Surrogate-model predictions

Q: What does surrogate HSE06 give for a complex of zirconium substituting for gallium and interstitial sodium in beta-Ga2O3?
A: The binding energy (positive if they attract) (Zr_Ga(+1) + Na_i(+1) → Zr_Ga–Na_i(+2)) is -0.34 eV.

Q: What does ML-predicted HSE06 give for Sc on Hf's site next to Zn on Hf's site in HfZrO4 in Pc (an ordered alloy)?
A: The E_B (neutral) is 0.82 eV.